Estimated by a model fitted to DFT

ML-predicted HSE run on wurtzite GaN, Sn-Na pair (Sn_Ga–Na_i) finished: binding energy (positive if they attract) (Sn_Ga(+1) + Na_i(+1) + 2 e⁻ → Sn_Ga–Na_i(0)) = -0.21 eV